# Estimates from a network trained on simulations for real and hypothetical materials

YZnPO (R-3m) by ML-DFT (r2SCAN) -> highest zone-center longitudinal optical phonon frequency 559 1/cm
Cu[B(OH)4]F (Ima2) by ML-DFT (r2SCAN) -> highest zone-center longitudinal optical phonon frequency 3679 1/cm
MgMnVF6 (P4_2nm) by ML-r2SCAN+U -> highest zone-center longitudinal optical phonon frequency 560 1/cm
Cd2As2S7 (C2) by ML-DFT (r2SCAN) -> highest zone-center longitudinal optical phonon frequency 441 1/cm
Ag5(VO4)Te (P4/nmm) by ML-DFT (r2SCAN) -> highest zone-center longitudinal optical phonon frequency 879 1/cm
Sr3(BO3)2 (R-3c) by ML-DFT (r2SCAN) -> highest zone-center longitudinal optical phonon frequency 1316 1/cm
BaFe2Sb2(AsO4)6 (R-3) by ML-r2SCAN+U -> highest zone-center longitudinal optical phonon frequency 979 1/cm
NdFe3(AcO3)4 (R32) by ML-r2SCAN+U -> highest zone-center longitudinal optical phonon frequency 680 1/cm
K3SeF7 (P3m1) by ML-r2SCAN+rVV10 -> highest zone-center longitudinal optical phonon frequency 567 1/cm
CsDySrTe3 (Cmcm) by ML-r2SCAN+rVV10 -> highest zone-center longitudinal optical phonon frequency 169 1/cm
CuSbSe2 (P-1) by ML-r2SCAN+rVV10 -> highest zone-center longitudinal optical phonon frequency 233 1/cm
Cs2CuSnF8 (P2/m) by ML-r2SCAN+U -> highest zone-center longitudinal optical phonon frequency 616 1/cm
SrCa5Te6 (C2/m) by ML-DFT (r2SCAN) -> highest zone-center longitudinal optical phonon frequency 221 1/cm
MgBi2Te4 (R-3m) by ML-r2SCAN+rVV10 -> highest zone-center longitudinal optical phonon frequency 231 1/cm
CaMnSiS4 (C2/c) by ML-DFT (r2SCAN) -> highest zone-center longitudinal optical phonon frequency 576 1/cm
Sr6ZrSe8 (Fm-3m) by ML-DFT (r2SCAN) -> highest zone-center longitudinal optical phonon frequency 219 1/cm